Estimates only: a machine-learned model predicted what each named method would give, and no value below is a calculation or measurement. Some random noise has been added.

For Co on Ge's site next to interstitial Na in diamond-cubic Ge (Fd-3m), the binding energy (positive if they attract) (between neutral defects) expected from ML-estimated HSE06 hybrid DFT is 1.1 eV.
Q: What is the ML-estimated r2SCAN meta-GGA segregation energy (dopant energy at the best interface site minus that inside the semiconductor) for the zirconium interstitial where VSi2 (CrSi2 type) meets SiGe(001) (remark: an idealized interface)? A: about -3.2 eV.
The interface segregation energy (referenced to the dopant inside the semiconductor, negative if the best interface site attracts it) for an interface between a-TiZrO4 and Ge(001) containing an extra carbon atom between lattice sites (remark: an idealized interface; a learned potential made the glass), according to ML-estimated r2SCAN meta-GGA, is -1.8 eV.
[ML-estimated r2SCAN+rVV10] The relaxed film-substrate work of separation for Be(0001) on Nb-terminated NbB2(0001) with zirconium at an areal density of 12.0 nm^-2 where the two meet (remark: this method has passed no lab check, and failed one on pairs that react) is 3.55 J/m².
The predicted pairing energy for neutral defects (positive if bound) for a nearest-neighbor Ag_{Si}–Pt_{Si} pair in zincblende Si0.5Ge0.5 (F-43m, an ordered alloy), using ML-estimated HSE06 hybrid DFT, is 0.37 eV.
Based on ML-estimated r2SCAN meta-GGA, the segregation energy (final minus initial energy as the dopant leaves the semiconductor interior for the best interface site) for the a-Sc0.9Hf0.1O1.55/Si(001) heterointerface hosting hydrogen at an interstitial site (remark: an idealized interface; a learned potential made the glass) is estimated at -1.1 eV.
In this work, the binding energy (positive if they attract) (between neutral defects) for a nearest-neighbor Bi(As)–Fe(Al) pair in AlAs at the ML-estimated HSE06 hybrid DFT level is 0.6 eV.
When NiAl(110) on Ta2C(01-11) with 1/4 ML of chromium between them (remark: this method has passed no lab check, and failed one on pairs that react) is treated with ML-estimated r2SCAN+rVV10, the work of separation after relaxation is about 3.4 J/m².
The ML-estimated HSE06 hybrid DFT data give the binding energy (positive if they attract) (between neutral defects) for Zr_{W}–Hf_{W} in 2H-WS2 (P63/mmc) as 0.6 eV.
Here the segregation energy per dopant atom for the Cu_i defect at the junction of HfN and Si(110) (remark: an idealized interface) is given by ML-estimated r2SCAN meta-GGA as -1.7 eV.
When the Rh(001)/AlF3(10-10) interface after the addition of hydrogen impurities at 3.3e14 cm⁻² (remark: this method failed a lab check: a work of adhesion's change between two substrates) is treated with ML-estimated r2SCAN+rVV10, the relaxed work of separation (impurity left on the energetically preferred surface) is 0.3 J/m².
If ML-estimated r2SCAN meta-GGA is used for Au(111) deposited over manganese at a dose of 2.6e14 cm^-2 on WB(112) (remark: not checked against measurements), the resulting work of separation (relaxed separated slabs minus the joined interface, per unit area, with the impurity on its preferred side) is 2.1 J/m².
